Surrogate-model predictions

| formula | case | theory | remark | result |
|---|---|---|---|---|
| rutile GeO2 | fluorine at an oxygen site beside carbon on the oxygen site | ML-predicted HSE06 | shallow levels aren't counted | transition level above valence band (+1/0) 1.83 eV |
| bixbyite In2O3 | one N atom in an interstitial position immediately neighbouring the Al_In substitutional defect | ML-estimated HSE06 | shallow levels aren't counted | +2/+1 level below the conduction band minimum 1.16 eV |
| alpha-SnO | complex of Si at a site normally held by Sn and the Mg-on-Sn substitution at nearest-neighbour separation | ML-predicted HSE06 | shallow levels aren't counted | thermodynamic 0/-2 level above the valence band 0.51 eV |
| Hf0.5Zr0.5O2 in hafnia's polar orthorhombic form, with Hf and Zr in alternate (001) planes | vacant Hf site adjacent to a vacancy left by a missing Hf atom | ML-predicted HSE06 | shallow levels aren't counted | energy of the -1/-2 transition above the valence band top 1.6 eV |